# A fitted model's guesses for known or invented materials (not simulated directly)

With ML-DFT-r2SCAN, we obtain for a (110)-oriented surface of Mg2GeO4 (magnesium orthogermanate) (space group Fddd) a surface energy σ of 1.11 J m-2.
With ML-r2SCAN+rVV10, we obtain for a (11-20)-oriented surface of Sb3Th3Ti (space group R3c) a surface energy σ of 1.30 J m-2.
With ML-DFT-r2SCAN, we obtain for a (110)-oriented surface of Cr6Hf3N2Pt (space group C2/m) a surface energy σ of 2.26 J m-2.
Calculations on a (105)-oriented surface of AsW (space group I41md) with ML-DFT-r2SCAN yield a surface energy σ of 1.35 J m-2.
With ML-r2SCAN+rVV10, we obtain for the (10-10) surface of PaBe3B (space group P63/mmc) a surface energy σ of 2.40 J m-2.
Calculations on a (110)-oriented surface of AlGa3NaNi2 (space group Cmmm) with ML-DFT-r2SCAN yield a surface energy σ of 0.91 J m-2.
Calculations on the (110) surface of Mg2P2O7 (space group C2) with ML-DFT-r2SCAN yield a surface energy σ of 0.69 J m-2.
Calculations on a (100)-oriented surface of LiSn2Y3 (space group Pm-3m) with ML-DFT-r2SCAN yield a surface energy σ of 0.93 J m-2.
Calculations on a (001)-oriented surface of Ba3GaIn3MgSe10 (space group P21) with ML-DFT-r2SCAN yield a surface energy σ of 0.44 J m-2.
Calculations on a (0001)-oriented surface of HgMgSSe (space group R3m) with ML-r2SCAN+rVV10 yield a surface energy σ of 0.46 J m-2.
Calculations on a (110)-oriented surface of BPSi2 (space group Pmm2) with ML-DFT-r2SCAN yield a surface energy σ of 1.57 J m-2.
Calculations on a (0001)-oriented surface of In3N2Se2 (space group R-3m) with ML-r2SCAN+rVV10 yield a surface energy σ of 0.13 J m-2.